Estimates for ideal, clean interfaces

formula & theory & remark & work of separation [J m⁻²] \\
\hline
Pm-3m PrB6(111) on Cmcm Ca3VN3(010) & estimated r²SCAN+rVV10 & this method failed a lab check: work of separation & 1.09 \\
Pnma FeB(001) on P63/mmc Os(0001) & estimated r²SCAN+rVV10 & - & 4.48 \\
tetragonal PaAs$_{2}$(001)/trigonal BaMg$_{2}$Sb$_{2}$(0001) interface & estimated r²SCAN+rVV10 & this method failed a lab check: work of separation & 0.91 \\
hexagonal SrAg$_{5}$(0001)/cubic TlBr(110) interface & estimated r²SCAN+rVV10 & this method failed a lab check: work of separation & 0.79 \\
fcc Ni(100)/tetragonal Cu$_{2}$CdGeSe$_{4}$(001) interface & estimated r²SCAN+rVV10 & this method failed a lab check: work of separation & 2.32 \\
tetragonal V$_{8}$N(110)/bcc Na(100) interface & estimated r²SCAN+rVV10 & - & 1.28 \\
La(111)/MgF$_{2}$(100) (rutile structure) interface & estimated r²SCAN+rVV10 & this method failed a lab check: a work of adhesion's change between two substrates & 0.57 \\
orthorhombic Na$_{3}$AgO$_{2}$(001)/cubic NaCl(100) interface & estimated r²SCAN+rVV10 & - & 0.46 \\
cubic SrHg(100)/antiperovskite Ti$_{3}$InN(100) interface & estimated r²SCAN+rVV10 & - & 1.73 \\
Pd(111)/LaPO$_{4}$(010) (monazite structure) interface & estimated r²SCAN+rVV10 & this method failed a lab check: a work of adhesion's change between two substrates & 0.73 \\
fcc Pd(111)/cubic RbBr(100) interface & estimated r²SCAN+rVV10 & this method failed a lab check: work of separation & 0.55 \\
tetragonal Sn(100)/hexagonal CdSe(10$\bar{1}$0) interface & estimated r²SCAN+rVV10 & this method failed a lab check: work of separation & 0.53 \\